Rough figures, taken from calculations and perturbed at random.

With approximate HSE, the metastable transition level below conduction band (+1/0) for a N–O defect pair (N_i–O_i) in 4H-SiC (remark: N_i–O_i can rearrange into a lower defect; the host may rearrange around N_i–O_i(+1)) is about 1.49 eV.
Based on approximate r²SCAN, the energy relative to the main interface site (as an interstitial, in the interface) for interstitial Cu at the Al0.5Ga0.5As/GaAs(001) interface (1.56×10¹⁴ per cm²) is estimated at about 0.0 eV.
The metastable transition level below conduction band (0/-1) obtained with approximate HSE for a La–F defect pair (La_Hf–F_i) in monoclinic HfO2 (P2_1/c, #14) (remark: the host may rearrange around La_Hf–F_i(0)) is 3.59 eV.
For reference, the approximate r2SCAN+rVV10 with HSE06 band edges electron barrier for monolayer WSSe (S side down) on Mo(100) (remark: this method failed a lab check: a barrier's change between two contacts, against spectra) is about 0.99 eV.
In approximate HSE, the binding energy (positive if they attract) (between neutral defects) associated with a Ca–Mg defect pair (CaGa–MgGa) in GaN is 0.89 eV.
The approximate r2SCAN+rVV10 with HSE06 band edges result for the conduction offset (film less substrate) of a BeF2 (10-11)/Sc2Si2O7 (010) stack is about 1.61 eV.
Within approximate r²SCAN, the segregation energy (from the interior of Si) for In in place of Ge or Si at the interface of Si0.75Ge0.25 on Si(001) (0.84×10¹⁴ per cm²) (remark: the alloy is an ordered stand-in) comes to -0.03 eV.
With exchange and correlation described by approximate r2SCAN+rVV10 with HSE06 band edges, the valence offset (film less substrate) for P21/c ZrO2(110) on P4/nbm BaAl2Te4(100) is -1.39 eV.
Approximate r²SCAN puts the lowest energy found relative to the nearest pair (charge +2, 3.85 Å apart) for S on Si's site next to Sn on Si's site in diamond cubic Si (Fd-3m) at 0.4 eV.
Going by approximate r2SCAN (VASP, relaxed), the shift of the electron barrier for the Sn dopant occupying Si site 3 in plane 2 of an amorphous Ti0.50Si0.50 contact to Si (2 Ti and 3 Si nearest neighbors, sample 23) should be -0.1 eV.
With exchange and correlation described by approximate r2SCAN+rVV10 with HSE06 band edges, the conduction offset (film less substrate) for a BaAu2O4 (110)/MgTiO3 (0001) stack is about -1.5 eV.
Next is a B–C defect pair (BSi–CO) in alpha-quartz SiO2, where approximate HSE puts the binding energy (positive if they attract) (between neutral defects) at about 4.05 eV.
In approximate r2SCAN+rVV10 with HSE06 band edges, the conduction offset (film less substrate) associated with a CaAgP (10-10)/SnF4 (001) stack is about 0.64 eV.
